ML-r²SCAN+rVV10 with HSE06 band edges predicts that an interstitial hydrogen atom in SnMg2SiAs4 (I-4, #82) (under the most favorable growth conditions for the defect) (remark: further charges may be stable) has a formation energy with Fermi level in mid gap of 1.63 eV. ML-r²SCAN+rVV10 gives Li8Tm14P7H5C2O44 (Cc, #9) a formation energy of -3.03 eV per atom. ML-r²SCAN+rVV10 with HSE06 band edges predicts that monolayer PtS2 on Ru(0001) (remark: this method failed a lab check) has an electron barrier of 1.26 eV. ML-r²SCAN predicts that DyAlB4 (P6/mmm) has a shear modulus of 146 GPa. ML-r²SCAN+rVV10 with HSE06 band edges predicts that monoclinic PrCuS2(110) covered by cubic BaF2(111) (remark: 4f levels left out) has a valence offset (film less substrate) of -4.95 eV. ML-r²SCAN+rVV10 with HSE06 band edges predicts that t-ZrO2(100) covered by monoclinic HfSe3(10-1) has a valence offset (film less substrate) of 3.12 eV. ML-r²SCAN+rVV10 with HSE06 band edges gives the tetragonal Hf5Te4(100)/tetragonal BaMoO4(001) interface (remark: this method failed a lab check) an electron barrier of 0.65 eV. ML-GGA-PBEsol gives AlAgMg (Imma, #74) a phonon-limited resistivity at 300 K of 9.5 μΩ cm. an ML model of a learned potential gives amorphous germanium-silicon-selenium (36 at.% Ge, 4 at.% Si and 60 at.% Se) a density of 4.28 g/cm³. ML-r²SCAN+rVV10 predicts that the (011) surface of NpFeGe2W (Imm2) has a work function of 3.81 eV. ML-r²SCAN+rVV10 gives tetragonal AgTcO4(001) covered by tetragonal Co2B(211) (remark: this method failed a lab check) a work of separation of 1.83 J/m². ML-r²SCAN predicts that the NbRuBiO7 (0 0 1) surface (P21, #4) has an ionization energy of 7.15 eV. ML-r²SCAN predicts that a neutral oxygen vacancy in B2CaMoO6 (Fm-3m, #225) (in the oxygen-rich limit) has a formation energy of 5.58 eV. ML-r²SCAN with HSE06 band edges predicts that a Hf2Cu/GaN(10-10) stack (remark: this method failed a lab check) has an electron barrier of 0.62 eV. ML-r²SCAN predicts that Ni8LaCa3 (R3m, #160) has a formation energy of -0.14 eV per atom. ML-r²SCAN predicts that Y14ZnRh21Au10 (R-3m) has an estimated band gap of 0.00 eV. ML-r²SCAN predicts that Au3Mg deposited on amorphous Al2O3, with 7 interfacial O atoms per nm² (remark: a learned potential made the glass; this method failed a lab check) has an effective work function of 5.58 eV. ML-r²SCAN+rVV10 gives AuBr in bilayer form (remark: this method failed a lab check) a work of separation of 0.255 J/m². ML-GGA-PBEsol gives Pb2TlAl2Li (Pn-3m, #224) a phonon-limited resistivity at 300 K of 38.2 μΩ cm. ML-r²SCAN gives Hf3Fe deposited on amorphous Al2O3 (remark: a learned potential made the glass; this method failed a lab check) an effective work function of 3.65 eV. ML-r²SCAN+U predicts that Tc2W2O13 (C2, #5) has an estimated band gap of 2.64 eV. ML-HSE predicts that the VF3·2H2O (0 1 0) surface (P21/c, #14) (from the bulk band edges) has an ionization energy of 6.75 eV. an ML model of a dielectric-dependent hybrid with spin–orbit coupling predicts that CaSnO3/BaZr0.5Ti0.5O3 on SrHf0.25Ti0.75O3(001) (remark: this method failed a lab check) has an electron barrier from the first layer into the second of -0.06 eV. ML-HSE predicts that substitutional boron on the silicon site in Li20Si3Ge2O20 (Fmm2, #42) (remark: further charges may be stable) has a transition level above valence band (0/-1) of 1.63 eV.